Surrogate-model predictions

monoclinic HfO2, Br replacing an O atom next to In in place of one Hf atom by estimated HSE06 (remark: shallow levels aren't counted) => ε(+4/+2) referenced to the valence band edge 0.27 eV